radium calcium nickel oxide (RaCaNi2O6) (space group P-6m2, #187) was studied in ML-r2SCAN+U shifted to the HSE06 gap, where its limiting efficiency of a 0.5-micrometre-thick solar cell based on the direct absorption spectrum equals 2.7 %.

zinc mercury lead sulfide (ZnHgPbS3) (space group R3m, #160) was studied in ML-r2SCAN+rVV10, where its me* (DOS) equals 0.56 m_0.

Ba6SrIn5 (space group Immm) was studied in ML-r²SCAN, where its reflectance at the dip minimum equals 52.1 %.

Mg2Rh intermetallic (space group Pbcm, #57) was studied in ML-r²SCAN, where its mass-specific isochoric heat capacity at 298 K equals 0.447 J/g·K.

Within ML-r2SCAN + spin-orbit coupling, Hg4MgS5 (space group I-4) is found to have a spin-splitting parameter α of the conduction band of 0.1475 eV Å.

Within ML-r²SCAN, MgAg3 intermetallic (space group Pmmm, #47) is found to have a longitudinal wave velocity of 3.87 km/s.

K2BaC4N4H20 (space group I4_1/a, #88) was studied in ML-r2SCAN shifted to the HSE06 gap, where its n(E ⊥ c) at 589 nm equals 1.61.

Within ML-r2SCAN+U, Sr2Pb2CuSnO6 (space group Pmc21) is found to have a θ_Debye of 275 K.